Surrogate-model predictions (not simulated directly):

amorphous 82.9ZnO·13.5WO₃·3.6In₂O₃ by ML-r²SCAN+rVV10 (remark: a learned potential made the glass) -> density 6.10 g/cm³
a-SiO₂/a-HfO₂ (oxide layer: 75% Ba + 25% Th) by ML-DFT (r2SCAN) (remark: a learned potential made the glass; this method failed a lab check; the HfO2 is largely crystalline) -> threshold shift -1.148 V
Ba0.5Pb0.5ZrO3/PbZrO3 on Ba0.5Sr0.5Zr0.25Ge0.75O3(001) by an ML model of a dielectric-dependent hybrid with spin–orbit coupling (remark: this method failed a lab check) -> electron barrier from the first layer into the second -0.55 eV
Si0.5625Ge0.4375/Si0.84375Ge0.15625 on Si(001) by ML-HSE06 with spin–orbit coupling (remark: this method failed a lab check) -> hole barrier from the first layer into the second 0.29 eV
SrPd2Mn2 [I4/mmm], (101) surface by ML-DFT (r2SCAN) -> surface energy 1.11 J/m²
amorphous Pb58Ni32Sn10 oxide by ML-DFT (r2SCAN) (remark: a learned potential made the glass) -> static dielectric constant 17.9
barium antimonate [P3̄1m] by ML-DFT (r2SCAN) -> electronic permittivity by r2SCAN 3.23
ordered Si₀.₇₅Sn₀.₂₅(001) surface [P4₂/n] by ML-r²SCAN+rVV10 -> surface energy 0.98 J/m²
ZrV₂CuS₆ [P3̄m1] by ML-r²SCAN+rVV10 -> formation energy -1.14 eV per atom
C₂₂H₈F₈Br₄ [P1̄] by ML-r²SCAN+rVV10 -> electron effective mass 4.1 electron masses
ThCu₂Tl₂Te₄ [C2] by ML-DD-r²SCANH with spin-orbit coupling -> predicted band gap 1.29 eV
R-3m Ge4As2Te7(0001) on Pbcn MgNb2O6(100) by ML-r²SCAN+rVV10 (remark: this method failed a lab check) -> work of separation 0.47 J/m²
SnY₂O₂Se₃(011) surface [Pnma], from the bulk band edges by ML-hybrid DFT (HSE06) -> ionization energy 5.69 eV
amorphous Ge₂₂Sb₁₁Te₃₉Se₂₈ by ML-hybrid DFT (HSE06) (remark: a learned potential made the glass) -> predicted gap without tail states 1.55 eV
SnLa₆Nb₂(101̄1) surface [P3̄m1] by ML-DFT (r2SCAN) -> surface energy 0.84 J/m²
vanadium(II) fluoride [P6₃mc] by ML-DFT (r2SCAN) -> bulk modulus 43.5 GPa